Machine-learning estimates, not calculations

Calculations on the S_Ge-Mn_i complex in germanium with ML-HSE06 yield a binding energy for all-neutral constituents of 1.31 eV.
With ML-estimated HSE06, we obtain for the 1NN complex of the Si_As substitutional defect with a single Ti atom replacing Ga in cubic GaAs a binding energy (positive if they attract) (Fermi level at mid-gap) of 0.5 eV.
With surrogate HSE06, we obtain for a vacancy of Zn next to interstitial Na in InGaZnO4 (space group P2/m) (an ordered alloy) a binding energy in the neutral charge state of 3.33 eV.
With ML-predicted HSE06, we obtain for one Mg atom in place of a host Al atom with one Ni atom in an interstitial position as its nearest neighbour in wurtzite AlN a binding energy (positive if they attract) (Fermi level at mid-gap) of 0.74 eV.
Calculations on F at an interstitial site directly beside S on the Ge sublattice in zinc-blende SiGe (an ordered alloy) with surrogate HSE06 yield a binding energy in the neutral charge state of 1.58 eV.
With ML-estimated HSE06, we obtain for the C-on-B substitution as a nearest neighbour of substitutional Hf on the B site in BN (space group F-43m) a pair binding energy (C_B(-1) + Hf_B(+1) → C_B–Hf_B(0)) of 2.29 eV.
With estimated HSE06, we obtain for Sc on Zn's site next to a vacancy of Zn in zinc-blende ZnS a binding energy (positive if they attract) (Sc_Zn(+1) + v_Zn(-2) → Sc_Zn–v_Zn(-1)) of 1.08 eV.
Calculations on B at a site normally held by Ga as a nearest neighbour of F at a site normally held by P in zinc-blende GaP with ML-HSE06 yield a binding energy (positive if they attract) (B_Ga(0) + F_P(-2) → B_Ga–F_P(-2)) of 0.57 eV.
Calculations on Nb at a site normally held by Si next to Sn substituting for Si in beta-Si3N4 with ML-HSE06 yield a binding energy (Fermi level at mid-gap) of 0.07 eV.
Calculations on the Mo_Hf-Zn_Hf complex in hafnon, HfSiO4 with estimated HSE06 yield a fixed-charge binding energy for Mo_Hf(-2) + Zn_Hf(-2) → Mo_Hf–Zn_Hf(-4) of -1.05 eV.
Calculations on a nearest-neighbor pair of interstitial Mn and C in place of one Ga atom in wurtzite GaN with estimated HSE06 yield a binding energy (positive if they attract) (C_Ga(+1) + Mn_i(+3) → C_Ga–Mn_i(+4)) of 0.5 eV.
With ML-HSE06, we obtain for Lu on Zr's site next to interstitial Cl in monoclinic ZrO2 a binding energy for Lu_Zr(0) + Cl_i(+2) → Lu_Zr–Cl_i(+2) of 0.82 eV.
Calculations on W replacing a Hf atom beside a Si atom occupying a Hf site in polar orthorhombic HfO2 with surrogate HSE06 yield a binding energy (positive if they attract) (Si_Hf(0) + W_Hf(0) → Si_Hf–W_Hf(0)) of 0.14 eV.
Calculations on a nearest-neighbor pair of Fe in place of one Sr atom and B on the Ti site in tetragonal SrTiO3 (space group I4/mcm) with estimated HSE06 yield a binding energy of the +2 complex of 0.26 eV.
With ML-HSE06, we obtain for a Cu atom at an interstitial site beside As substituting for Si in silicon a defect-pair binding energy for As_Si(+1) + Cu_i(0) + e⁻ → As_Si–Cu_i(0) of 0.43 eV.
With estimated HSE06, we obtain for tantalum on the hafnium site beside tantalum at a hafnium site in HfZrO4 (space group Pc) (an ordered alloy) a binding energy for E_F pinned at the conduction band's bottom of -0.96 eV.